# Neural-network predictions for materials that may not exist

crystal; symmetry; system; theory; remark; result
Tl3Ga9O2Se13; P-6; -; ML-r2SCAN; -; electronic part of the relative permittivity at the r²SCAN level 6.56
Tl₄TiSnO₆; P2₁/c, monoclinic; -; ML-HSE06, on the structure from r²SCAN+U; -; high-frequency dielectric constant ε∞ 5.60
GaSb/Al0.875Ga0.125As0.375Sb0.625 on GaSb(110); -; -; ML-HSE06 + spin-orbit coupling; this method failed a lab check; conduction band offset (Al₀.₈₇₅Ga₀.₁₂₅As₀.₃₇₅Sb₀.₆₂₅ relative to GaSb) 0.27 eV
Zr₄IrAg; P4/mmm, tetragonal; -; ML-r2SCAN; -; ΔEf -0.38 eV/atom
Ta2O3; C2/m; O migration by the interstitial mechanism, path: the easiest; ML-r²SCAN+rVV10 on a learned potential's paths; -; migration energy barrier 1.11 eV
Ca₃LaTi₂Al₄Ge; Fdd2, orthorhombic; -; ML-PBEsol; -; resistivity ρ at 300 K 143 μΩ·cm
interface of potassium tantalate with silver niobate, pseudomorphic on PbSnO₃(001); -; -; an ML model of a dielectric-dependent hybrid + spin-orbit coupling; this method failed a lab check; valence band offset (KTaO₃ relative to AgNbO₃) -0.71 eV
Ba₃SeO₉; P2₁/m, monoclinic; -; ML-r2SCAN; -; effective mass of a hole (m*h) 5.9 m0